Estimated by a model fitted to DFT

| Compound | Method | Remark | Result |
|---|---|---|---|
| Ra(110) [Im$\bar{3}$m] deposited on Nb(110) [Im$\bar{3}$m] | estimated r²SCAN+rVV10 | - | work of separation per unit area 1.4 J/m² |
| HoTe(100) [Fm$\bar{3}$m] deposited on Ni$_{3}$Sn$_{4}$(001) [C2/m] | estimated r²SCAN+rVV10 | - | work of separation per unit area 1.46 J/m² |
| Ga(111) [Cmce] deposited on Co(100) [Fm$\bar{3}$m] | estimated r²SCAN+rVV10 | - | work of separation per unit area 3.54 J/m² |
| Zr$_{3}$AlN(001) [Cmcm] deposited on V$_{3}$Ge(111) [Pm$\bar{3}$n] | estimated r²SCAN+rVV10 | - | work of separation per unit area 3.9 J/m² |
| Pb(001) on top of X1 oxyorthosilicate-type La$_{2}$SiO$_{5}$(100) | estimated r²SCAN+rVV10 | this method failed a lab check: a work of adhesion's change between two substrates | interface separation energy 0.57 J/m² |
| Rh$_{2}$O$_{3}$(010) [Pbcn] deposited on NbRuSb(110) [F$\bar{4}$3m] | estimated r²SCAN+rVV10 | - | work of separation per unit area 3.19 J/m² |
| Cu(001) on Si-ended La2SiO5(010) (X1 oxyorthosilicate structure) | estimated r²SCAN+rVV10 | this method failed a lab check: a work of adhesion's change between two substrates | interface separation energy 0.92 J/m² |
| TiGe$_{2}$(010) [Fddd] deposited on Ca$_{3}$VN$_{3}$(001) [Cmcm] | estimated r²SCAN+rVV10 | this method failed a lab check: work of separation | work of separation per unit area 1.57 J/m² |
| TiSi$_{2}$(001) [Fddd] deposited on CuBr(100) [F$\bar{4}$3m] | estimated r²SCAN+rVV10 | this method failed a lab check: work of separation | work of separation per unit area 1.33 J/m² |
| WC(10$\bar{1}$0) [P$\bar{6}$m2] deposited on CaZn$_{2}$P$_{2}$(0001) [P$\bar{3}$m1] | estimated r²SCAN+rVV10 | this method failed a lab check: work of separation | work of separation per unit area 1.37 J/m² |
| Ti$_{5}$Si$_{4}$(101) [P4$_{1}$2$_{1}$2] deposited on TaSi$_{2}$(10$\bar{1}$0) [P6$_{4}$22] | estimated r²SCAN+rVV10 | - | work of separation per unit area 3.7 J/m² |
| TmNiSb(100) [F$\bar{4}$3m] deposited on CdTe(100) [F$\bar{4}$3m] | estimated r²SCAN+rVV10 | - | work of separation per unit area 1.53 J/m² |
| Ta$_{2}$N(0001) [P$\bar{3}$1m] deposited on Hf$_{2}$S(0001) [P6$_{3}$/mmc] | estimated r²SCAN+rVV10 | - | work of separation per unit area 4.98 J/m² |
| Im-3m Li(111) on Fm-3m BaF2(110) | estimated r²SCAN+rVV10 | this method failed a lab check: work of separation | work of separation per unit area 0.81 J/m² |
| NbN(100) [Fm$\bar{3}$m] deposited on Li$_{3}$TaO$_{4}$(001) [C2/c] | estimated r²SCAN+rVV10 | this method failed a lab check: work of separation | work of separation per unit area 2.44 J/m² |
| Ni$_{3}$Sn$_{4}$(100) [C2/m] deposited on CaSe(100) [Fm$\bar{3}$m] | estimated r²SCAN+rVV10 | this method failed a lab check: work of separation | work of separation per unit area 1.21 J/m² |
| P63/mmc Mg(10-10) on P6/mmm LaGa2(10-11) | estimated r²SCAN+rVV10 | - | work of separation per unit area 1.5 J/m² |
| WSi$_{2}$(101) [I4/mmm] deposited on MoC(10$\bar{1}$0) [P$\bar{6}$m2] | estimated r²SCAN+rVV10 | - | work of separation per unit area 3.83 J/m² |
| Fm-3m NiSi2(110) on Im-3m Mo(110) | estimated r²SCAN+rVV10 | - | work of separation per unit area 4.38 J/m² |
| Fm-3m Ni(111) on Cmcm BaPdS2(110) | estimated r²SCAN+rVV10 | this method failed a lab check: work of separation | work of separation per unit area 1.68 J/m² |
| V(110) on N-ended Ti3AlN(111) (antiperovskite structure) | estimated r²SCAN+rVV10 | this method has passed no lab check, and failed one on pairs that react | interface separation energy 5.06 J/m² |
| P-6m2 TaN(11-20) on R-3m RbTmO2(0001) | estimated r²SCAN+rVV10 | this method failed a lab check: work of separation | work of separation per unit area 0.4 J/m² |
| CaO(100) [Fm$\bar{3}$m] deposited on Li$_{2}$Te(111) [Fm$\bar{3}$m] | estimated r²SCAN+rVV10 | - | work of separation per unit area 0.63 J/m² |
| ZrSi$_{2}$(010) [Cmcm] deposited on CaGeN$_{2}$(100) [I$\bar{4}$2d] | estimated r²SCAN+rVV10 | this method failed a lab check: work of separation | work of separation per unit area 2.92 J/m² |
| Fd-3m ZrW2(110) on P4/nmm WO3(001) | estimated r²SCAN+rVV10 | this method failed a lab check: work of separation | work of separation per unit area 2.58 J/m² |
| ScPd$_{3}$(100) [Pm$\bar{3}$m] deposited on ScPO$_{4}$(110) [I4$_{1}$/amd] | estimated r²SCAN+rVV10 | this method failed a lab check: work of separation | work of separation per unit area 1.22 J/m² |
| Pd(110) [Fm$\bar{3}$m] deposited on BeTe(111)B [F$\bar{4}$3m] | estimated r²SCAN+rVV10 | this method failed a lab check: work of separation | work of separation per unit area 2.12 J/m² |
| YGe(111) [Cmcm] deposited on TiSe$_{2}$(0001) [P$\bar{3}$m1] | estimated r²SCAN+rVV10 | - | work of separation per unit area 1.04 J/m² |
| TiW(111) [Fd$\bar{3}$m] [bcc (111)] deposited on Al$_{5}$C$_{3}$N(0001) [P6$_{3}$/mmc] | estimated r²SCAN+rVV10 | this method failed a lab check: work of separation | work of separation per unit area 2.26 J/m² |
| Ti$_{2}$InN(0001) [P6$_{3}$/mmc] deposited on GeSe(001) [Pnma] | estimated r²SCAN+rVV10 | this method failed a lab check: work of separation | work of separation per unit area 2.88 J/m² |
| Pt$_{3}$Sn(111) on top of TaN(10$\bar{1}$0) (tungsten carbide type) | estimated r²SCAN+rVV10 | this method has passed no lab check, and failed one on pairs that react | interface separation energy 1.57 J/m² |
| TiGe$_{2}$(111) [Fddd] deposited on Cr$_{5}$B$_{3}$(112) [I4/mcm] | estimated r²SCAN+rVV10 | - | work of separation per unit area 4.09 J/m² |